Output of a DFT surrogate for known or invented materials:

Within ML-DFT-r2SCAN, Ba₂AgIn₃Sn₄ in No. 115 is found to have a plasma frequency of 4.3 eV.
SrY₅Zn₄ in No. 123 was studied in ML-DFT-r2SCAN, where its plasma frequency equals 2.7 eV.
Y2SnNi in P4/mmm was studied in ML-DFT-r2SCAN, where its plasma frequency equals 4.1 eV.
Within ML-DFT-r2SCAN, CrNiPd2 in P4/mmm is found to have a plasma frequency of 5.0 eV.
La9Mg5Ni4 in P4/mmm was studied in ML-DFT-r2SCAN, where its plasma frequency equals 2.4 eV.
Ga3Al4 in R-3m was studied in ML-DFT-r2SCAN, where its plasma frequency equals 9.9 eV.
Within ML-DFT-r2SCAN, Ta₂Nb₃Co₃Ru₇ in No. 98 is found to have a plasma frequency of 2.6 eV.
Ra₃CaHo₂P₄ in No. 174 was studied in ML-r2SCAN, from the Fermi surface, where its average plasma frequency equals 1.5 eV.
Within ML-DFT-r2SCAN, CaSc6Ga3Ag2Rh12 in P3m1 is found to have a plasma frequency of 3.5 eV.
Within ML-DFT-r2SCAN, MgGaSiNi₃ in No. 187 is found to have a plasma frequency of 5.2 eV.
MgY₃Ga in No. 14 was studied in ML-DFT-r2SCAN, where its plasma frequency equals 1.4 eV.
MgZn in No. 69 was studied in ML-DFT-r2SCAN, where its plasma frequency equals 7.5 eV.
Ba₅Sn₅Te₈I₂ in No. 123 was studied in ML-r2SCAN+rVV10, from the Fermi surface, where its average plasma frequency equals 1.8 eV.
Rh₅Ru₄Ag in No. 29 was studied in ML-DFT-r2SCAN, where its plasma frequency equals 5.1 eV.
Within ML-DFT-r2SCAN, SiAsS₂ in No. 194 is found to have a plasma frequency of 3.4 eV.
NbCoRuIn in No. 216 was studied in ML-DFT-r2SCAN, where its plasma frequency equals 2.7 eV.
UScRe₄ in No. 65 was studied in ML-DFT-r2SCAN, where its plasma frequency equals 3.1 eV.
Within ML-DFT-r2SCAN, Pd₁₂P₂H₅ in No. 99 is found to have a plasma frequency of 3.7 eV.
Within ML-DFT-r2SCAN, Sc3MnNi2 in Pmmn is found to have a plasma frequency of 2.8 eV.
Within ML-DFT-r2SCAN, YScCo₈Bi₂As₂ in No. 35 is found to have a plasma frequency of 2.1 eV.
Sc₄Ir₂PtZn in No. 166 was studied in ML-DFT-r2SCAN, where its plasma frequency equals 4.5 eV.
Within ML-DFT-r2SCAN, Hf₅Ag₂Ga₂ in No. 64 is found to have a plasma frequency of 2.4 eV.
Sc₅Ir₆In in No. 71 was studied in ML-DFT-r2SCAN, where its plasma frequency equals 2.1 eV.
Within ML-DFT-r2SCAN, Mg8TaAg2 in C2/m is found to have a plasma frequency of 3.9 eV.
BaAg₆Si₄ in No. 1 was studied in ML-DFT-r2SCAN, where its plasma frequency equals 3.4 eV.
Within ML-DFT-r2SCAN, Sr₂Al₃Ge in No. 187 is found to have a plasma frequency of 3.5 eV.
Within ML-DFT-r2SCAN, MoCoB in No. 62 is found to have an intraband plasma energy at the r2SCAN level of 1.9 eV.
SrNi₅As₃ in No. 63 was studied in ML-DFT-r2SCAN, where its plasma frequency equals 2.5 eV.
Within ML-DFT-r2SCAN, In₂₇As₂₆I in No. 107 is found to have an intraband plasma energy at the r2SCAN level of 1.2 eV.
Hf₄GaSiC₂ in No. 187 was studied in ML-DFT-r2SCAN, where its plasma frequency equals 4.2 eV.
Within ML-DFT-r2SCAN, Hf₂MgAgC in No. 123 is found to have a plasma frequency of 3.8 eV.
YNi₄Rh in No. 174 was studied in ML-DFT-r2SCAN, where its plasma frequency equals 3.4 eV.